Estimates for ideal, clean interfaces

At the surrogate r2SCAN+rVV10 level, rhombohedral B6As(01-12) deposited on hexagonal MoS2(0001) shows a W_sep of 1.1 J m-2. At the surrogate r2SCAN+rVV10 level, Im-3m Nb(110) on Fd-3m YPt2(110) shows a W_sep of 4 J m-2.